Machine-learning estimates, not calculations

## Pna21 CdP2(100) covered by Fm-3m Au(110)
estimated r²SCAN+rVV10 results
remark: this method failed a lab check: work of separation
work of separation: 1.46 J/m²

## Im-3m Mo(100) covered by Pm-3m Pd3Sn(100)
estimated r²SCAN+rVV10 results
work of separation: 4.36 J/m²

## I4/mmm Rb2CaH4(001) covered by Imm2 Cu2GeTe3(010)
estimated r²SCAN+rVV10 results
remark: this method failed a lab check: work of separation
work of separation: 0.41 J/m²

## Im-3m Cr(110) covered by Pmmn Ag3Sn(100)
estimated r²SCAN+rVV10 results
work of separation: 2.89 J/m²

## Im-3m Fe(110) on C2/m As2Te3(001)
estimated r²SCAN+rVV10 results
remark: this method failed a lab check: work of separation
work of separation: 2.22 J/m²

## Pb(111) in contact with α-cristobalite-structured SiO2(111)
estimated r²SCAN+rVV10 results
remark: this method failed a lab check: a work of adhesion's change between two substrates
work of separation: 0.4 J/m²

## Pb(111) in contact with B-terminated Mo2B(001)
estimated r²SCAN+rVV10 results
remark: this method has passed no lab check, and failed one on pairs that react
work of separation: 1.6 J/m²

## I4/mcm Ta2Si(101) covered by Cmcm VB(111)
estimated r²SCAN+rVV10 results
work of separation: 4.73 J/m²

## Au(111) on IrSi(011) (MnP structure)
estimated r²SCAN+rVV10 results
remark: this method has passed no lab check, and failed one on pairs that react
work of separation: 2.36 J/m²

## I41/amd LuPO4(100) covered by P63/mmc WSe2(0001)
estimated r²SCAN+rVV10 results
work of separation: 0.33 J/m²

## Pnnm RuAs2(101) on P4/nmm BiOF(001)
estimated r²SCAN+rVV10 results
work of separation: 0.45 J/m²

## C2/m CuAl(001) covered by Fm-3m ScSb(100)
estimated r²SCAN+rVV10 results
work of separation: 2.08 J/m²

## Pnma SrCaGe(100) covered by F-43m ZnTe(110)
estimated r²SCAN+rVV10 results
work of separation: 0.84 J/m²

## I4/mcm Cr5B3(101) on Pna21 MgGeN2(010)
estimated r²SCAN+rVV10 results
remark: this method failed a lab check: work of separation
work of separation: 3.29 J/m²

## P-3m1 SnS2(0001) covered by P21/c MoO2(100)
estimated r²SCAN+rVV10 results
remark: this method failed a lab check: work of separation
work of separation: 0.47 J/m²

## I-43m Ca4Al6O13(100) covered by Cmcm YGe3(010)
estimated r²SCAN+rVV10 results
remark: this method failed a lab check: work of separation
work of separation: 1.52 J/m²

## Pm-3m PbTiO3(100) covered by P-4m2 InGaP2(001) [zincblende (100)]
estimated r²SCAN+rVV10 results
work of separation: 1.33 J/m²

## R-3m NaInS2(10-14) covered by I4/m Zr5Te4(110)
estimated r²SCAN+rVV10 results
remark: this method failed a lab check: work of separation
work of separation: 0.96 J/m²

## Fm-3m NaCl(110) on F-43m GaN(110)
estimated r²SCAN+rVV10 results
work of separation: 0.73 J/m²

## F-43m AlSb(110) on R3c BiAlO3(11-20)
estimated r²SCAN+rVV10 results
work of separation: 1.54 J/m²

## Pm-3m Ni3Si(100) covered by P6/mmm BaAg5(11-21)
estimated r²SCAN+rVV10 results
work of separation: 2.69 J/m²

## Fm-3m Cu(111) covered by P-6m2 ZrTe(11-20)
estimated r²SCAN+rVV10 results
work of separation: 2.03 J/m²

## Pbam Ca2SnO4(010) covered by P-3m1 Ba5Nb4O15(0001)
estimated r²SCAN+rVV10 results
work of separation: 1.01 J/m²

## I4/mmm NbGa3(001) covered by Pm-3m ErMg(110)
estimated r²SCAN+rVV10 results
work of separation: 2.86 J/m²